These calculated values have been blurred a little, so none is exact

approximate HSE06 run on orthorhombic Si2N2O, single N vacancy as a nearest neighbour of F substituting for O (remark: F_O–v_N can rearrange into a lower defect; at or just beyond a band edge in HSE06) finished: ε(-2/-3) above the valence band maximum = 7.11 eV
approximate HSE06 run on wurtzite AlN, V_Al-H_i complex (remark: v_Al can rearrange into a lower defect) finished: pair binding energy (v_Al(-3) + H_i(+1) → v_Al–H_i(-2)) = 4.63 eV